Approximate values from a learned model for possibly hypothetical materials

dititanium carbide (110)/Ba2ZrO4(001) was studied in ML-r2SCAN+rVV10 (remark: this method failed a lab check), where its work of separation equals 1.80 J/m².
Within ML-r2SCAN+rVV10, amorphous B46Si30Ti24 oxide (remark: a learned potential made the glass) is found to have an elastic modulus (E) of 47.1 GPa.
non-crystalline Ga25Ge14Se61 was studied in ML-r2SCAN+D3 (remark: a learned potential made the glass), where its predicted band gap excluding tail states equals 1.85 eV.
A hydrogen interstitial (H_{i}) in trigonal KInBr3 (space group P-3) was studied in ML-r2SCAN+rVV10 with HSE06 band edges (remark: further charges may be stable), where its (0/1-) level relative to the valence band maximum equals 2.30 eV.
P42/n Ag4SiO4(110) on P21/c SrBiO3(011) was studied in ML-r2SCAN+rVV10 with HSE06 band edges, where its valence band offset (Ag4SiO4 relative to SrBiO3) equals -0.51 eV.
Within ML-r²SCAN, orthorhombic V5Mn6Al (space group Immm) is found to have an unscreened plasma frequency of 3.57 eV.
Within ML-r2SCAN+rVV10, amorphous Si64Zr36 oxide (remark: a learned potential made the glass) is found to have a density of 3.25 g/cm3.
cubic Y2In3Cu3O12 (space group Ia-3) was studied in ML-r²SCAN, where its effective mass of electrons equals 6.6 m_e.